Estimates for ideal, clean interfaces

I4_1/amd Mo2N (001) deposited on Fm-3m VN (100)
functional: ML-r2SCAN+rVV10
separation work: 3.7 J/m2

Fm-3m Cs2SnCl6(110) on F-43m GaSb(110)
functional: ML-r2SCAN+rVV10
separation work: 0.2 J/m2

I-42d CuGaSe2 (101) deposited on P-3m1 MgCl2 (0001)
functional: ML-r2SCAN+rVV10
separation work: 0.1 J/m2

Fm-3m Pt(100) on R-3c LaAlO3(01-12)
functional: ML-r2SCAN+rVV10
remark: this method failed a lab check: work of separation
separation work: 1.7 J/m2

P6/mmm YCo5 (0001) deposited on Im-3m W (110)
functional: ML-r2SCAN+rVV10
separation work: 5 J/m2

Fm-3m Co2FeAl(110) on P4/mmm Ba2Nb5O9(001)
functional: ML-r2SCAN+rVV10
separation work: 1.7 J/m2

Fm-3m Cu (111) deposited on I4/mmm Na4OI2 (001)
functional: ML-r2SCAN+rVV10
remark: this method failed a lab check: work of separation
separation work: 0.4 J/m2

Fm-3m CoSi2(110) on R-3 ZnPtF6(01-12)
functional: ML-r2SCAN+rVV10
remark: this method failed a lab check: work of separation
separation work: 1.5 J/m2

Fd-3m NdMg2 (111) deposited on Fm-3m Pt (111)
functional: ML-r2SCAN+rVV10
separation work: 4.3 J/m2

Fd-3m ScNi2 (110) deposited on Fm-3m Rb2O (110)
functional: ML-r2SCAN+rVV10
remark: this method failed a lab check: work of separation
separation work: 1.8 J/m2

I4/mmm Bi2O2Te(101) on P-1 Bi4O7(100)
functional: ML-r2SCAN+rVV10
separation work: 1 J/m2

Fm-3m Co2FeAl (100) deposited on P4/nmm SnO (001)
functional: ML-r2SCAN+rVV10
remark: this method failed a lab check: work of separation
separation work: 2 J/m2

Imm2 Cu2SnTe3(121) on Pm-3n Cr3Si(110)
functional: ML-r2SCAN+rVV10
separation work: 3.5 J/m2

Pm-3m CuAu3 (111) deposited on Fm-3m Fe3Al (100)
functional: ML-r2SCAN+rVV10
separation work: 3.3 J/m2

Pnnm Zr2Se (100) deposited on P6_3/mmc AuSn (0001)
functional: ML-r2SCAN+rVV10
separation work: 2.1 J/m2

Fddd TiGe2 (111) deposited on I4/mcm Mo5Si3 (100)
functional: ML-r2SCAN+rVV10
separation work: 3.6 J/m2

P63/mcm Zr5Si3(0001) on P6/mmm LaCu2(10-11)
functional: ML-r2SCAN+rVV10
separation work: 2.6 J/m2

Fd-3m LaMg2 (110) deposited on I-42d ZnSnSb2 (110)
functional: ML-r2SCAN+rVV10
remark: this method failed a lab check: work of separation
separation work: 1.9 J/m2

Pm-3m TmTl (100) deposited on I4_1/amd Sn (101)
functional: ML-r2SCAN+rVV10
separation work: 2.3 J/m2

Im-3m Li(100) on Pnma BaBr2(100)
functional: ML-r2SCAN+rVV10
remark: this method failed a lab check: work of separation
separation work: 0.4 J/m2

P2_13 PdGa (111) deposited on I4_1/amd YPO4 (100)
functional: ML-r2SCAN+rVV10
remark: this method failed a lab check: work of separation
separation work: 0.7 J/m2

P-3m1 Li2CeP2 (0001) deposited on F-43m BeSe (110)
functional: ML-r2SCAN+rVV10
separation work: 0.4 J/m2

Cmcm Hf3AlN (021) deposited on P6_3/mcm Ta5N6 (10-10)
functional: ML-r2SCAN+rVV10
separation work: 3.9 J/m2

Pnma BaI2 (100) deposited on Pbca HfO2 (010)
functional: ML-r2SCAN+rVV10
separation work: 1 J/m2